Machine-learning estimates, not calculations

Calculations on hexagonal Ti₅Si₃(101̄1) on top of thortveitite-type In₂Si₂O₇(010) with ML-estimated r²SCAN+rVV10 (remark: this method failed a lab check: work of separation) yield an interface separation energy of 3.46 J m⁻². Calculations on fcc Rh(111) on top of cubic SrN₂O₆(111) with ML-estimated r²SCAN+rVV10 (remark: this method failed a lab check: work of separation) yield an interface separation energy of 0.63 J m⁻². Calculations on R-3m KYS2(10-14) on I-42d CuAlTe2(110) with ML-estimated r²SCAN+rVV10 yield an interface separation energy of 0.5 J m⁻². With ML-estimated r²SCAN+rVV10, we obtain for antiperovskite Ti₃InN(111) on top of δ-ZnCl₂(110) (remark: this method failed a lab check: work of separation) an interface separation energy of 1.42 J m⁻². Calculations on P4/mmm Ba2Nb5O9(001) on Pnma Ca2Si(100) with ML-estimated r²SCAN+rVV10 (remark: this method failed a lab check: work of separation) yield an interface separation energy of 1.83 J m⁻². With ML-estimated r²SCAN+rVV10, we obtain for Fd-3m Pd13Te3(100) on F-43m YPtSb(100) (remark: this method failed a lab check: work of separation) an interface separation energy of 2.47 J m⁻². Calculations on Fm-3m Tl2PtCl6(100) on I222 Ag2BaSnS4(001) with ML-estimated r²SCAN+rVV10 yield an interface separation energy of 0.4 J m⁻². With ML-estimated r²SCAN+rVV10, we obtain for tetragonal MnAl(201) on top of α-B₆O(011̄2) (remark: this method failed a lab check: work of separation) an interface separation energy of 2.92 J m⁻². Calculations on P4/mmm MnGa(001) on Fm-3m GeTe(100) with ML-estimated r²SCAN+rVV10 (remark: this method failed a lab check: work of separation) yield an interface separation energy of 2.17 J m⁻². With ML-estimated r²SCAN+rVV10, we obtain for trigonal SnS₂(0001) on top of tetragonal K₂UO₄(001) an interface separation energy of 0.34 J m⁻². Calculations on hexagonal MoSe₂(0001) on top of orthorhombic PdSe₂(001) with ML-estimated r²SCAN+rVV10 yield an interface separation energy of 0.33 J m⁻². With ML-estimated r²SCAN+rVV10, we obtain for cubic LaMg(110) on top of rhombohedral ScAlCO(011̄2) (remark: this method failed a lab check: work of separation) an interface separation energy of 1.5 J m⁻².